Estimated by a model fitted to DFT

1. hexagonal CuS (0001) on rhombohedral Sb (0001): surrogate r2SCAN+rVV10 interfacial work of separation 0.72 J/m^2
2. Ti2N (101) with a V (110) overlayer: surrogate r2SCAN+rVV10 (remark: this method has passed no lab check, and failed one on pairs that react) interfacial work of separation 3.98 J/m^2
3. cubic TiNiSn (110) on tetragonal CuInSe2 (101): surrogate r2SCAN+rVV10 interfacial work of separation 1.76 J/m^2
4. orthorhombic PtSi (101) on fcc Pt (110): surrogate r2SCAN+rVV10 interfacial work of separation 4.19 J/m^2
5. rosiaite-type PbSb2O6 (10-11) on rhombohedral Cs2O (0001): surrogate r2SCAN+rVV10 interfacial work of separation 0.61 J/m^2
6. orthorhombic V3B4 (001) on cubic PrB6 (111): surrogate r2SCAN+rVV10 interfacial work of separation 3.25 J/m^2
7. α-Pt2Si (112) on tetragonal Si3Ge (112) [diamond structure (110)]: surrogate r2SCAN+rVV10 (remark: this method failed a lab check: work of separation) interfacial work of separation 2.92 J/m^2
8. hexagonal TaS2 (0001) on bcc Cr (100): surrogate r2SCAN+rVV10 interfacial work of separation 2.23 J/m^2
9. Pm-3m TiRu(110) on Fd-3m LaMg2(100): surrogate r2SCAN+rVV10 interfacial work of separation 2.71 J/m^2
10. P6/mmm TiB2(10-11) on Pm-3m TiRe(100): surrogate r2SCAN+rVV10 interfacial work of separation 5.06 J/m^2
11. orthorhombic SrNbO3 (010) on monoclinic Ni3Sn4 (100): surrogate r2SCAN+rVV10 interfacial work of separation 2.1 J/m^2
12. tetragonal Ti4O5 (100) on monoclinic TaAs2 (10-1): surrogate r2SCAN+rVV10 interfacial work of separation 2.09 J/m^2